PbGe3 (space group No. 115) was studied in ML-r2SCAN+rVV10, where its G equals 33.7 GPa. Within ML-r2SCAN, an Y6ZrGa6Co6Cu4(130) slab (space group No. 63) is found to have a ΔE_H* (r2SCAN) of -1.04 eV. Within ML-r2SCAN, a Sb2W3Mo4(219) slab (space group No. 139) is found to have a work function of 4.33 eV. a ScZr2Si2(111) slab (space group No. 127) was studied in ML-r2SCAN, where its ΔE_H* (r2SCAN) equals -1.24 eV. Within ML-r2SCAN+rVV10, Mg2Ge(111) on an InGaP2(112) [zincblende (110)] substrate (remark: this method failed a lab check) is found to have an interface separation energy of 0.80 J/m². LiGa3As2Se2 (space group No. 216) was studied in ML-HSE06, where its estimated VBM–CBM gap equals 1.67 eV. Within ML-r2SCAN, amorphous SiO2/HfO2 with an oxide layer of Ga (remark: a learned potential made the glass; this method failed a lab check; the HfO2 is largely crystalline) is found to have a V_th shift of 0.134 V. Within ML-r2SCAN+rVV10 with HSE06 band edges, the Ca(111)–Si2N2O(010) interface is found to have a barrier height Φ_Bn of 3.21 eV. Within ML-r2SCAN, a RhPb2 contact on Ga2AsP(110) is found to have an interfacial energy of 0.64 J/m². Within ML-OFR2, ordered Cr3SiTe0.8Se1.2 (space group No. 166) is found to have a formation energy from the elements of -0.22 eV per atom. Within ML-r2SCAN+rVV10, BH18C18N4O7 (space group No. 2) is found to have an estimated VBM–CBM gap of 2.04 eV. Within ML-r2SCAN+U, TbFe3(BO3)4 (space group No. 63) is found to have an α_V/3 at room temperature of 5.2 ×10⁻⁶ K⁻¹. Er2Cu(TiO4)2(TeO3)2 (space group No. 2) was studied in ML-r2SCAN+U, where its G equals 60 GPa. Nd on the K site (NdK) in KFeO2 (space group No. 9) was studied in ML-PBE0 (remark: further charges may be stable; 4f levels left out), where its (-1/0) level relative to the valence band maximum equals 4.39 eV. Te and Sn on each other's sites in BaSnTe3 (space group C2/c) (charge: 0) was studied in ML-r2SCAN+rVV10, where its formation energy of a pair of neighbouring anti-site defects equals 1.71 eV. Within ML-r2SCAN+rVV10 with HSE06 band edges, the BiNbO4(010)/Ba3P2O8(0001) heterojunction is found to have a VBM of the film relative to the substrate of 0.18 eV.